Approximate values from a learned model for possibly hypothetical materials (not calculations).

formula	space group	case	theory	remark	result
BaNP	C2	Cu_{i} center	ML-DD-RSH-CAM	further charges may be stable	transition level above valence band (+1/0) 1.25 eV
Au7CuLa12Y4	P4/mmm	-	ML-r2SCAN	-	predicted band gap 0.00 eV
Ba3Mg2Cu2As4	P-3m1	Mg on Ba's site, in the growth that favours it most	ML-r2SCAN with HSE06 band edges	further charges may be stable	formation energy with Fermi level in mid gap 1.13 eV
Ba5O15ScY4	P21/c	V_{Ba}^0 center, Ba-rich growth conditions	ML-r2SCAN	-	formation energy 8.01 eV
Ru(0001) in contact with NaTaO3(010)	-	-	ML-r2SCAN+rVV10 with HSE06 band edges	-	electron barrier 0.47 eV
CoO7V2Zn	P1	-	ML-HSE06	-	electronic permittivity 4.34
aluminum yttrium niobium silicon oxynitride glass (Al0.55Y0.25Nb0.13Si0.07O1.232N0.289)	-	-	ML-r2SCAN	a learned potential made the glass	static dielectric constant 13.5
monolayer arsenene on Au(111)	-	-	ML-r2SCAN+rVV10 with HSE06 band edges	this method failed a lab check	electron barrier 0.71 eV
(211)-oriented P2Pd4Sc surface	P42/mnm	-	ML-RPBE	-	adsorption energy of H by RPBE -0.20 eV
Nb3Pt–GaSb(110) interface	-	-	ML-r2SCAN with HSE06 band edges	this method failed a lab check	electron barrier 0.33 eV
amorphous Se43Ti34Pt23 oxynitride with 34% N	-	-	ML-r2SCAN	a learned potential made the glass	predicted gap with tail states 1.89 eV
Ibam Ba2ZnBi2(011) on P42/mnm ZnF2(101)	-	-	ML-r2SCAN+rVV10 with HSE06 band edges	-	valence offset (film less substrate) 5.42 eV
Ga6Al9SnGe2As14	Fmm2	(311) surface	ML-r2SCAN	-	surface energy 0.82 J/m2
Pt3Nb/a-SiO2	-	-	ML-r2SCAN	a learned potential made the glass; this method failed a lab check	effective work function 4.73 eV
Zr	P63/mmc	dilute Nb solute	ML-r2SCAN	-	heat of solution from its element 0.69 eV
CuHo2Ni2	Immm	-	ML-r2SCAN	4f levels left out	predicted band gap 0.00 eV
Be8B2Cl5F17	Pm	-	ML-r2SCAN	without LO-TO splitting	highest zone-center phonon frequency 1395 cm-1
Rh(111) in contact with LiAlO2(100)	-	-	ML-r2SCAN+rVV10	this method failed a lab check	work of separation 0.72 J/m²
bilayer ScPS4	-	-	ML-r2SCAN+rVV10	this method failed a lab check	work of separation 0.229 J/m²
Na(110) in contact with LaInO3(100)	-	-	ML-r2SCAN+rVV10	this method failed a lab check	work of separation 1.10 J/m²
CrPd5	P-62m	(11-21) surface	ML-r2SCAN	-	work function 4.88 eV
KN2Sc2	Immm	V_{N}^0 center, N-rich growth conditions	ML-r2SCAN	-	formation energy 4.48 eV
HfO12Sb2Sc2Zr	R-3	-	ML-r2SCAN	-	formation energy -2.93 eV/atom
F-43m InSb(110) on Fd-3m Ge(111)	-	-	ML-r2SCAN+rVV10 with HSE06 band edges	-	valence offset (film less substrate) -0.30 eV